* CaMoO₄ (I4₁/a, #88), Te dopant on an O site, optimal growth conditions for forming the defect: ML-r2SCAN with HSE06 band edges (remark: further charges may be stable) midgap formation energy 3.0 eV
* ordered Sn₀.₅Ge₀.₅O₂ (Cmmm, #65), Cl dopant on an O site, optimal growth conditions for forming the defect: ML-r2SCAN with HSE06 band edges (remark: further charges may be stable) midgap formation energy 1.6 eV
* SrScIO₆ (P3̄1c, #163), Sn dopant on an I site, optimal growth conditions for forming the defect: ML-r2SCAN with HSE06 band edges (remark: further charges may be stable) midgap formation energy 3.1 eV
* BaY₂Si₃O₁₀ (P1̄, #2), antisite Ba on the Y sublattice, optimal growth conditions for forming the defect: ML-r2SCAN with HSE06 band edges (remark: further charges may be stable) midgap formation energy 0.6 eV
* HgPbP₁₄ (Pnma, #62), Ge dopant on a P site, optimal growth conditions for forming the defect: ML-r2SCAN with HSE06 band edges (remark: further charges may be stable) midgap formation energy 0.6 eV
* BaTiCuSe₃ (Cmcm, #63), vacancy on the Se sublattice, optimal growth conditions for forming the defect: ML-r2SCAN+rVV10 with HSE06 band edges (remark: further charges may be stable) midgap formation energy 1.9 eV
* HfSn2O4 (P42/mbc), interstitial Sn, in the growth that favours it most: ML-r2SCAN with HSE06 band edges (remark: further charges may be stable) midgap formation energy 3.0 eV
* Sc₃IrO₆ (R3̄, #148), H at an interstitial site: an ML model of the study of a defect (r2SCAN, against HSE06's band edges) (remark: further charges may be stable) ΔHf of the defect at EF = E_VBM + Eg/2 in its most favorable growth limit 2.0 eV
* La3CuSiSe7 (P63), interstitial Li, in the growth that favours it most: ML-r2SCAN+rVV10 with HSE06 band edges (remark: further charges may be stable) midgap formation energy 0.6 eV
* CaWO4 (I41/a), N on O's site, in the growth that favours it most: ML-r2SCAN with HSE06 band edges (remark: further charges may be stable) midgap formation energy 2.1 eV
* Sr3TiZr2N6 (C2/m), Ti vacancy, in the growth that favours it most: ML-r2SCAN with HSE06 band edges (remark: further charges may be stable) midgap formation energy 4.8 eV
* NaCuZrS3 (Cmcm), Mg on Na's site, in the growth that favours it most: ML-r2SCAN with HSE06 band edges (remark: further charges may be stable) midgap formation energy 0.7 eV
* Cs3(CO3)F (R-3c), interstitial Cs, in the growth that favours it most: ML-r2SCAN with HSE06 band edges (remark: further charges may be stable) midgap formation energy 1.0 eV
* Fe₄GeO₈ (P6̄2m, #189), vacancy on the Fe sublattice, optimal growth conditions for forming the defect: ML-r2SCAN with HSE06 band edges (remark: further charges may be stable) midgap formation energy 3.3 eV
* NaLaGa₄S₈ (Fddd, #70), C dopant on a S site, optimal growth conditions for forming the defect: ML-r2SCAN with HSE06 band edges (remark: further charges may be stable) midgap formation energy 3.6 eV
* γ-orthorhombic B, substitutional Al impurity, optimal growth conditions for forming the defect: ML-r2SCAN with HSE06 band edges (remark: further charges may be stable) midgap formation energy 2.0 eV